All results below come from a machine-learned surrogate that estimates what the named method would give; none is a calculation or measurement. Some random noise has been added.

The ML-r2SCAN result for the work of separation (relaxed, with the impurity staying on whichever surface gives the lower energy) of lithium metasilicate (100) coated with gold(001), with hydrogen at a coverage of 0.83 ML at the boundary (remark: not checked against measurements) is about 0.1 J/m².
The ML-r2SCAN value of the relaxed work of separation (impurity left on the energetically preferred surface) for an overlayer of silver(001) on magnesium fluoride (110) with oxygen at a dose of 1.0e15 cm^-2 at the buried interface (remark: not checked against measurements) is 0.73 J/m².
Modelling a layer of indium(101) on a substrate of TaN-terminated ditantalum nitride (-12-11) with 8.8e14 atoms/cm² of chlorine sandwiched between them (remark: this method has passed no lab check, and failed one on pairs that react) with ML-r²SCAN+rVV10, one finds that the film-substrate work of separation (including relaxation, with the impurity remaining on the surface where it is more stable) is 0.3 J/m².
[ML-r2SCAN] The film-substrate work of separation (including relaxation, with the impurity remaining on the surface where it is more stable) for an interface holding oxygen at a coverage of 0.33 ML between copper(111) and iridium oxide (101) (remark: not checked against measurements) is 2.00 J/m².
Q: What is the ML-r²SCAN+rVV10 relaxed work of separation (cost per unit area of detaching the film, with the impurity on the more favourable face) for vanadium monoboride (101) coated with gold(111), with zirconium impurities at 7.4e14 cm⁻² at the boundary (remark: this method has passed no lab check, and failed one on pairs that react)? A: 3.6 J/m².
System: the antimony(0001)/strontium fluoride (111) boundary decorated with a sheet density of 5.4e14 silicon atoms per cm² (remark: not checked against measurements); functional: ML-r2SCAN; relaxed separation work: 0.1 J/m².
The ML-r2SCAN relaxed separation work for the barium(110)/Zr-terminated zirconium diboride (0001) junction incorporating 7.7 atoms/nm² of zirconium (remark: not checked against measurements) is about 1.4 J/m².
With exchange and correlation described by ML-r²SCAN+rVV10, the interfacial work of separation (both surfaces relaxed, impurity retained by the one that binds it more strongly) for a layer of copper(001) on a substrate of TiSi-terminated pentatitanium trisilicide (10-11) with fluorine impurities at 1.1e15 cm⁻² sandwiched between them (remark: this method has passed no lab check, and failed one on pairs that react) is 0.4 J/m².
Turning to the strontium(001)/lanthanum scandate (100) interface after the addition of 2.9 carbon atoms per square nanometre (remark: not checked against measurements), the ML-r2SCAN film-substrate work of separation (including relaxation, with the impurity remaining on the surface where it is more stable) amounts to 0.6 J/m².
The ML-r²SCAN+rVV10 data give the relaxed work of separation (cost per unit area of detaching the film, with the impurity on the more favourable face) for the interface between lanthanum(111) and dititanium nitride (101) containing 1.22 ML of hydrogen (remark: this method has passed no lab check, and failed one on pairs that react) as 2.2 J/m².
The ML-r2SCAN data give the relaxed interfacial work of separation for the copper(001)/TaN-terminated ditantalum nitride (-12-11) boundary decorated with 11.8 carbon atoms per square nanometre (remark: not checked against measurements) as 2.0 J/m².
For the Cu3Au(111)-on-rutile-type titanium dioxide (110) interface carrying hydrogen at a coverage of 0.62 ML (remark: this method failed a lab check: a work of adhesion's change between two substrates), the relaxed film-substrate work of separation at the ML-r²SCAN+rVV10 level of theory is 0.8 J/m².
For the CuPd(110)/tungsten trioxide (010) junction incorporating 13.5 atoms/nm² of manganese (remark: not checked against measurements), the separation energy per unit area (after relaxation, impurity kept on the side that minimizes the energy) expected from ML-r2SCAN is about 1.86 J/m².
